ML estimates (not calculations)

Compound & Space group & System & Theory & Remark & Result \\
\hline
monoclinic K2As2Pb2Se5S5 & #4 & - & ML-r²SCAN+rVV10 & without LO-TO splitting & top zone-centre optical mode 417 cm-1 \\
tetragonal Ga2AsP(001) [zincblende (100)]/orthorhombic SiS2(010) interface & - & - & ML-r²SCAN+rVV10 & this method failed a lab check & work per unit area to separate the interface into two free surfaces 0.3 J m⁻² \\
orthorhombic Yb2Mo3O12 & #60 & Cl-for-O substitution (ClO) & ML-HSE06 & further charges may be stable & (+/0) donor level above the valence band 3.1 eV \\
rhombohedral InLaF6 & #148 & - & ML-HSE06 & - & estimated band-gap energy 8.2 eV \\
rhombohedral Cu2ZrTe2 & #166 & - & ML-r2SCAN & - & compression modulus 63 GPa \\
tetragonal NpSF & #129 & - & ML-r2SCAN & - & elastic shear modulus 52 GPa \\
KNdS$_2$ & R$\bar{3}$m & substitutional Fe impurity at the Nd site & ML-r²SCAN+rVV10 with HSE06 band edges & further charges may be stable; 4f levels left out & (+/0) donor level above the valence band 0.5 eV \\
orthorhombic Rb2ZrN2 & #72 & - & ML-r²SCAN+rVV10 & - & ΔHf -0.8 eV/atom \\
Cd3BeAl4O10 & Pca21 & (010) surface & ML-r2SCAN & - & ionisation energy 6.4 eV \\
andalusite (Al2SiO5) & - & Mn-for-Al substitution (MnAl) & ML-HSE06 & further charges may be stable & (0/-) acceptor level above the valence band 4.2 eV \\
orthorhombic PdBAg2 & #38 & - & ML-r2SCAN & - & ωp 5.3 eV \\
Sr2W4ZnSi3 & P-6m2 & - & ML-r2SCAN & - & elastic shear modulus 57 GPa \\